Surrogate-model predictions

body-centered cubic W(110) on Hf(10-11) by ML-predicted r2SCAN+rVV10 -> work of separation 5.1 J/m²
Y3Ge5(001) on BaZnF4(010) by ML-predicted r2SCAN+rVV10 (remark: this method failed a lab check: work of separation) -> work of separation 0.4 J/m²
MnP-type IrSi(011) with an Au(111) overlayer by ML-predicted r2SCAN+rVV10 (remark: this method has passed no lab check, and failed one on pairs that react) -> work of separation 2.4 J/m²
Au(001) on BN(0001) (layered boron nitride structure) by ML-predicted r2SCAN+rVV10 (remark: this method failed its lab check) -> work of separation 0.5 J/m²
HfB12(110) on K2Se(110) by ML-predicted r2SCAN+rVV10 (remark: this method failed a lab check: work of separation) -> work of separation 1.6 J/m²
NiSb(10-10) on ZnSiN2(010) by ML-predicted r2SCAN+rVV10 (remark: this method failed a lab check: work of separation) -> work of separation 0.8 J/m²
P6/mmm TaB2(0001) on I4/mcm V5Si3(101) by ML-predicted r2SCAN+rVV10 -> work of separation 5 J/m²
P4/mmm PdHg(101) on I41md TaP(101) by ML-predicted r2SCAN+rVV10 -> work of separation 2.4 J/m²
I4/mmm WSi2(101) on P63/mmc Mg(10-11) by ML-predicted r2SCAN+rVV10 -> work of separation 2.2 J/m²
BaMoO3(111) on Ba3MgNb2O9(0001) by ML-predicted r2SCAN+rVV10 (remark: this method failed a lab check: work of separation) -> work of separation 2.5 J/m²
Hf5Al3N(10-10) on Li2S(110) by ML-predicted r2SCAN+rVV10 (remark: this method failed a lab check: work of separation) -> work of separation 1 J/m²
WP2(111) on TiSi2(021) (Cmcm) by ML-predicted r2SCAN+rVV10 -> work of separation 2.5 J/m²
P63/mmc Zn(0001) on C2/m ZnV2O6(001) by ML-predicted r2SCAN+rVV10 (remark: this method failed a lab check: work of separation) -> work of separation 0.5 J/m²
Pd3B(001) on Co2FeAl(110) by ML-predicted r2SCAN+rVV10 -> work of separation 4 J/m²
Mo-terminated A15-type Mo3Si(110) with a Ce(111) overlayer by ML-predicted r2SCAN+rVV10 (remark: this method has passed no lab check, and failed one on pairs that react) -> work of separation 3.8 J/m²
Cmcm BaPd(010) on R-3m RbTmS2(10-14) by ML-predicted r2SCAN+rVV10 (remark: this method failed a lab check: work of separation) -> work of separation 0.8 J/m²
TaRu(110) on Cu3Al(021) by ML-predicted r2SCAN+rVV10 -> work of separation 4 J/m²
V(110) on BaSnO3(100) by ML-predicted r2SCAN+rVV10 (remark: this method failed a lab check: work of separation) -> work of separation 4 J/m²
BaAg2(011) on GaAs(110) by ML-predicted r2SCAN+rVV10 (remark: this method failed a lab check: work of separation) -> work of separation 1.1 J/m²
Pm(0001) on TiC(100) by ML-predicted r2SCAN+rVV10 -> work of separation 2.6 J/m²
TiN(100) on Ta2Si(101) by ML-predicted r2SCAN+rVV10 -> work of separation 2.9 J/m²
LaPb3(110) on NiS(02-21) by ML-predicted r2SCAN+rVV10 -> work of separation 1.9 J/m²
LiGa(111) on Ta(110) by ML-predicted r2SCAN+rVV10 -> work of separation 2.2 J/m²
Ir(111) on V3Si(100) by ML-predicted r2SCAN+rVV10 -> work of separation 5.8 J/m²